Properties predicted by machine learning for possibly hypothetical materials (not simulated directly).

Compound & Symmetry & Functional & Result \\
\hline
ZrAg2Sn2HgSe2S5 & P-1 & ML-r2SCAN meta-GGA & ε$_{elec}$ from r2SCAN 9.3 \\
K3NaGa4O8 & Pca21 & ML-HSE06, on the structure from r2SCAN+U & electronic part of the relative permittivity (ε$_{el}$) 2.76 \\